Compound; Symmetry; Functional; High-frequency polarizability α∞ [Å³ per formula unit]
SnGa2CaN4; I-42m; ML-HSE06; 15.6